Rough figures, taken from calculations and perturbed at random.

In approximate r2SCAN+rVV10 with HSE06 band edges, the p-type Schottky barrier associated with a Ta$_{2}$C(01$\bar{1}$1)/GaP(110) stack (remark: this method failed a lab check: a barrier's change between two metals on one substrate) is 1.5 eV.
Property: binding energy E$_{b}$ (positive means attraction) for neutral pair from neutral constituents; system: Ge on Si's site next to O on C's site in 4H-SiC (P63mc); approximate DFT-HSE06 value: about -0.23 eV.
According to approximate DFT-HSE06, the three-dimensional migration energy for Ru migration by the interstitial mechanism in ZnSe (F-43m, zinc-blende, charge 0, unpaired electrons: 2) equals about 0.54 eV.
The approximate DFT-HSE06 result for the binding energy E$_{b}$ (positive means attraction) for neutral pair from neutral constituents of the Y-C pair (Y$_{Al}$–C$_{Al}$) in α-alumina is 0.55 eV.
Evaluating the charge-state transition level (0/1-) referenced to the VBM for the H-Mg pair (H$_{i}$–Mg$_{Si}$) in 4H-silicon carbide with approximate DFT-r2SCAN gives 0.3 eV.
Within approximate DFT-r2SCAN, the impurity segregation energy (interface minus bulk Si$_{0.25}$Ge$_{0.75}$) for S in place of Ge or Si at the interface of Ge on Si0.25Ge0.75(001) (0.79×10¹⁴ per cm²) (remark: the alloy is an ordered stand-in) comes to about 0.03 eV.
